Approximate values from a learned model (not calculations)

1. orthorhombic ScAu5Zn6 [Immm]: ML-r2SCAN resistivity at 300 K 21.2 μΩ cm
2. In3Se4 [Im-3]: ML-r2SCAN resistivity at 300 K 98 μΩ cm
3. Y6SiTe5 [C2/m]: ML-PBEsol + spin-orbit coupling resistivity at 300 K 33.3 μΩ cm
4. hexagonal W3IrC2 [P-6m2]: ML-PBEsol resistivity at 300 K 15.2 μΩ cm
5. TiAs4 [P4/mcc]: ML-r2SCAN resistivity at 300 K 54 μΩ cm
6. Y2Pt2In [P4/mbm]: ML-PBEsol + spin-orbit coupling resistivity at 300 K 37.4 μΩ cm
7. Bi5Se5S2 [C2/m]: ML-r2SCAN resistivity at 300 K 152 μΩ cm
8. orthorhombic Hf6Sc3InN7 [Cmcm]: ML-r2SCAN resistivity at 300 K 45.2 μΩ cm
9. monoclinic ScMgPdAl [C2/m]: ML-r2SCAN resistivity at 300 K 30.0 μΩ cm
10. orthorhombic BaNaZn5Ga2 [P222_1]: ML-PBEsol + spin-orbit coupling resistivity at 300 K 39.1 μΩ cm
11. SnN [I4mm]: ML-PBEsol + spin-orbit coupling resistivity at 300 K 11.3 μΩ cm
12. cubic SbTe [Fm-3m]: ML-PBEsol + spin-orbit coupling resistivity at 300 K 13.2 μΩ cm
13. ScZr3C4 [Pm-3m]: ML-PBEsol resistivity at 300 K 9.8 μΩ cm
14. tetragonal Na6SnSi [P4/mmm]: ML-r2SCAN resistivity at 300 K 36.1 μΩ cm
15. rhombohedral Sr3CuBi9 [R-3m]: ML-r2SCAN resistivity at 300 K 86 μΩ cm
16. rhombohedral Ti3Al4C6 [R-3m]: ML-r2SCAN resistivity at 300 K 34.7 μΩ cm
17. cubic NiAgZn2 [Fm-3m]: ML-r2SCAN resistivity at 300 K 6.4 μΩ cm
18. cubic BaSc [Pm-3m]: ML-r2SCAN resistivity at 300 K 96 μΩ cm
19. trigonal Zr4Si6Sb2As4Au [P-3m1]: ML-PBEsol resistivity at 300 K 27.9 μΩ cm
20. hexagonal Ca6Al8Fe3Te18Pd6 [P-62m]: ML-r2SCAN resistivity at 300 K 124 μΩ cm
21. hexagonal LuAg3 [P6_3/mmc]: ML-r2SCAN resistivity at 300 K 13.6 μΩ cm
22. tetragonal Ti6ReN4 [I4/mmm]: ML-r2SCAN resistivity at 300 K 29.1 μΩ cm
23. CaPa8Zn3S4 [Cmcm]: ML-r2SCAN resistivity at 300 K 102 μΩ cm
24. TiBeGe [P63/mmc]: ML-r2SCAN resistivity at 300 K 18.2 μΩ cm